Properties predicted by machine learning.

According to ML-r2SCAN with HSE06's shift, amorphous Sn66Si14Y11Nb9 oxide (remark: a learned potential made the glass; this method failed a lab check) has an estimated Tauc gap of 3.3 eV.
According to ML-r2SCAN with HSE06 band edges, the LaOs2–Ge(110) interface (remark: this method failed a lab check) has an electron barrier of 0.6 eV.
At the ML-r2SCAN+rVV10 level, monoclinic ZrS3(001) on rhombohedral Al4C3(0001) (remark: this method failed a lab check) shows a work of separation of 0.5 J/m².
At the ML-r2SCAN+rVV10 level, SrZrPbS4 [P21] shows an energy of formation of -1.7 eV per atom.
At the ML-DFT (r2SCAN) level, Ag3Sn on N-terminated diamond(110) shows an interface energy of 5.1 J/m².
At the ML-DFT (r2SCAN) level, a FeGa2O4 spinel(110) slab shows a surface energy of 1.4 J/m².
According to ML-DFT (r2SCAN), triclinic Dy5Mo(BO3)6 [P-1, triclinic] has a mean linear thermal expansion at 300 K of 5 ppm/K.
At the ML-r2SCAN+rVV10 with HSE06 band edges level, the Ir(001)/SrHfO3(001) interface shows an electron barrier of 2.5 eV.
According to ML-r2SCAN+rVV10, amorphous Ge40Sb24Se25Te11 (remark: a learned potential made the glass) has a formation energy of 0.0 eV/atom.
At the ML-r2SCAN+rVV10 level, LiKZn2AsP [P3m1] shows an estimated band gap of 1.1 eV.
At the ML-hybrid DFT (HSE06) level, a substitutional vanadium impurity at the silicon site in orthorhombic SiSe2 [Fdd2, orthorhombic] (remark: further charges may be stable) shows a transition level above valence band (0/-1) of 1.4 eV.
According to ML-DFT (r2SCAN), monoclinic Al3Zn21CoPd7Pt4 [P2/m, monoclinic] has an energy of formation of -0.5 eV per atom.
According to ML-r2SCAN+rVV10 with HSE06 band edges, hexagonal Zn(0001) on top of tetragonal LaOCl(001) (remark: this method failed a lab check) has an electron barrier of 1.6 eV.
At the ML-DFT (PBEsol) level, tetragonal Sr3La2Fe2Ti2As2N6S [I4/mmm, tetragonal] shows a bulk modulus of 106 GPa.
At the ML-r2SCAN+rVV10 level, the (001) surface of Ag2Ta2Se5 [P-1] shows a surface energy of 0.4 J/m².
At the ML-DFT (r2SCAN) level, tetragonal CoNi4Zn3 [P4/mmm, tetragonal] shows a bulk modulus of 178 GPa.